Approximate values from a learned model for known or invented materials (not calculations).

Calculations on S27Te21Ti52 glass with ML-r²SCAN+rVV10 (remark: a learned potential made the glass) yield a density of 4.79 g cm⁻³.

With ML-HSE, we obtain for Ca2GaIO6 in P21/c, No. 14 a high-frequency dielectric constant of 4.26.

Calculations on BOxNy glass (N/(N+O) = 0.49) with ML-r²SCAN+rVV10 (remark: a learned potential made the glass) yield a density of 2.10 g cm⁻³.

With ML-r²SCAN+U, we obtain for Y2MnPdO6 in P21/c, No. 14 a predicted electronic band gap of 0.84 eV.

With ML-r²SCAN, we obtain for EuYGe2O7 in C2, No. 5 a shear modulus of 45.2 GPa.

Calculations on Na8SnSb4 in Fd-3m, No. 227 with ML-r²SCAN yield a predicted electronic band gap of 0.44 eV.

Calculations on ordered Ga0.6Al0.4P (30-1) in C2, No. 5 with ML-r²SCAN yield a valence band maximum below the vacuum level of 5.74 eV.

Calculations on SrAgAuAl2 in P4/mnc, No. 128 with ML-r²SCAN yield a predicted electronic band gap of 0.00 eV.

Calculations on ordered Zn0.75Mg0.25Ag (10-11) in R-3m, No. 166 with an ML model of the study of adsorption in HSE06+D4 (starting from r²SCAN+rVV10's structures) yield a H adsorption energy (HSE06+D4) of 0.02 eV.

With ML-r²SCAN+U and HSE06, we obtain for VMoF8 in P21/c, No. 14 a high-frequency dielectric constant of 2.59.

Calculations on Ge19Sb4Se77 glass with ML-r²SCAN with HSE06's shift (remark: a learned potential made the glass; this method failed a lab check) yield a predicted band gap energy by the Tauc method of 1.67 eV.

Calculations on Sc2Mg2PtCuZn2 in P-4m2, No. 115 with ML-r²SCAN yield a r2SCAN plasma frequency of 5.09 eV.

With ML-HSE, we obtain for Mg3Sn2IrO10 in Pmn21, No. 31 a predicted electronic band gap of 1.60 eV.

Calculations on NaEuS2 in R-3m, No. 166 with ML-GGA-PBEsol yield a resistivity ρ at 300 K of 64 μΩ cm.

With ML-r²SCAN+rVV10, we obtain for BaSrInSn in Cm, No. 8 a shear modulus of 20.1 GPa.

With ML-r²SCAN+D3, we obtain for As13Ge31S39Sb9Si8 glass (remark: a learned potential made the glass) an E_form of -0.17 eV/atom.